Source of all values: a machine-learned model estimating the named method's output, not calculations or measurements. Some random noise has been added.

Note that the surrogate HSE attachment energy (one extra neutral interstitial joining a neutral cluster, positive if bound) for the Sn3V cluster in diamond cubic Si (Fd-3m) after capturing an extra Ru atom between lattice sites is 2.4 eV.
[surrogate HSE] The pair binding energy for one Be atom in place of a host W atom paired with the Ag-on-W substitution at nearest-neighbour distance in ML WSe2 (remark: all defects neutral) is about 1.1 eV.
This section concerns Si on Y's site next to interstitial Co in cubic Y2O3 (Ia-3), whose binding energy (positive if they attract) (between neutral defects) in surrogate HSE is 1.97 eV.
This section concerns Fe substituting for Ti next to C substituting for O in rutile TiO2, whose E_bind for neutral pair from neutral constituents (energy released on pairing) in surrogate HSE is 2.2 eV.
The total binding energy (energy released on assembling the neutral cluster from isolated neutral defects) for a vacancy decorated with one As and three S on adjacent substitutional sites in Si, according to surrogate HSE, is 10.14 eV.
For the interfacial dopant segregation energy for the Bi_Si substitutional defect sitting between the Tl film and the Si(001) surface (remark: an idealized interface), the surrogate r²SCAN value is -1.9 eV.
When the Ba(110)/ThO2(111) stack with F impurities at 8.2e14 cm⁻² between the layers (remark: not checked against measurements) is treated with surrogate r²SCAN, the work of separation is 0.8 J/m².
[surrogate r²SCAN+rVV10] The relaxed work of separation (cost per unit area of detaching the film, with the impurity on the more favourable face) for Ta(110) on MoSi2(001) with O at 0.17 monolayer coverage where the two meet (remark: this method has passed no lab check, and failed one on pairs that react) is about 3.5 J/m².
For reference, the surrogate HSE binding energy E_b (neutral defects, positive means attraction) for Sb_Si–S_Si in zinc-blende SiGe (an ordered alloy) is about 0.3 eV.
